## amorphous Hf47Ta36Y11Si6 oxide
ML-r²SCAN with HSE06's shift results
remark: a learned potential made the glass; this method failed a lab check
predicted Tauc gap: 5.0 eV

## GaTa3O9 (Pmma, No. 51)
ML-HSE06 results
static permittivity: 53

## AgMgAlSe3 (Cm, No. 8), Al-site vacancy (V_Al), Δμ at the growth limit of lowest defect ΔHf
ML-r²SCAN+rVV10 with HSE06 band edges results
remark: further charges may be stable
formation energy with Fermi level in mid gap: 1.2 eV

## ordered In0.6Al0.4N (Cmc2_1, No. 36)
ML-evGW0 results
predicted band gap: 2.5 eV

## ScTa metallic glass (atomic ratio Sc:Ta = 84:16)
ML-r2SCAN results
remark: a learned potential made the glass
formation energy: 0.2 eV/atom

## GdTeAt (Pmmn, No. 59)
ML-r²SCAN+rVV10 results
hole mass: 0.6 m_e

## InBi2N3 (130) surface (Cmc2_1, No. 36)
ML-r2SCAN results
ionization potential: 4.2 eV

## CuAlSn2O6 (110) surface (P4_2/mnm, No. 136)
ML-r²SCAN+rVV10 results
surface energy: 1.2 J/m²

## trigonal GeO2(10-11) covered by tetragonal TaO2(100)
ML-r²SCAN+rVV10 with HSE06 band edges results
remark: this method failed a lab check
electron barrier: 0.5 eV

## Zr6Al4Zn18Ga12Ir5 (P31m, No. 157)
ML-r2SCAN results
plasma frequency: 2.6 eV

## Ba3V2Ge3P4O24 (P-1), (100) surface, from the bulk band edges
ML-r2SCAN results
ionization potential: 7.8 eV

## FeBi2O4F (P4/mmm, No. 123)
ML-r2SCAN results
hole mass: 1.2 m_e

## BaHf2O5 (C2/m, No. 12), K incorporated on the Ba sublattice (K_Ba)
ML-r²SCAN with HSE06 band edges results
remark: further charges may be stable
transition level above valence band (0/-1): 1.0 eV

## Pb3Ta gate on a-ZrO2
ML-r2SCAN results
remark: a learned potential made the glass
unrelaxed work of separation: 0.4 J/m²

## Fr2FeSe2 (Ibam, No. 72), at 300 kelvin
ML-r²SCAN+rVV10 results
isotopically pure lattice thermal conductivity: 0.8 W/(m K)

## Sc3W gate on a-SiO2
ML-r2SCAN results
remark: a learned potential made the glass
unrelaxed work of separation: 3.6 J/m²

## Ca3DySbP2Rh4 (Amm2, No. 38)
ML-r2SCAN results
remark: 4f levels left out
predicted band gap: 0.0 eV

## MgCu2F6 (P42/mnm)
ML-r²SCAN+U results
remark: without LO-TO splitting
top optical phonon: 549 cm⁻¹

## a-Si–In–O (20.1 at.% Si, 15.8 at.% In and 64 at.% O)
ML-r2SCAN results
remark: a learned potential made the glass
static dielectric constant: 8

## crystalline Mo3AlN4 gate on a-HfO2
ML-r2SCAN results
remark: a learned potential made the glass; this method failed a lab check
effective work function: 3.8 eV

## Li6NiBiSBr9 (P1, No. 1)
ML-r2SCAN results
predicted band gap: 1.8 eV

## MgGeN2 (Pna2_1, No. 33), N-site vacancy (V_N)
ML-r²SCAN with HSE06 band edges results
remark: further charges may be stable
transition level above valence band (0/-1): 3.3 eV

## Y4CuZn (100) surface (P4/mmm, No. 123)
ML-r2SCAN results
surface energy: 1.2 J/m²

## cubic BAs(110) covered by D03 LaMg3(110)
ML-r²SCAN+rVV10 with HSE06 band edges results
remark: this method failed a lab check
electron barrier: 1.3 eV

## WC/Ge(001) contact
ML-r2SCAN results
interface energy: 2.7 J/m²

## GdY7O12 (P-42_1m, No. 113)
ML-r2SCAN results
bulk modulus: 148 GPa

## BaNb2N4 (Cc, No. 9)
ML-r2SCAN results
electronic permittivity: 5.7

## ZnAu2 (I4/mmm), Au and Zn on each other's sites, charge: 0
ML-r2SCAN results
energy to exchange two nearby atoms: 0.4 eV

## Sr2CrTaO6 (P4mm, No. 99)
ML-r2SCAN results
predicted band gap: 1.8 eV

## Ba12IrPd5 (I-43m, No. 217), migration of the Ba interstitial, path: the easiest
ML-r²SCAN+rVV10 on a learned potential's paths results
migration barrier: 0.4 eV

## P42/mnm ZnF2(101) on Pmmn RuB2(100)
ML-r²SCAN+rVV10 results
remark: this method failed a lab check
work of separation: 1.5 J/m²

## a-P0.6Mg0.4O1.9 in contact with GaN
ML-r²SCAN with hybrid band edges results
remark: a learned potential made the glass; this method failed a lab check
electron barrier: 4.1 eV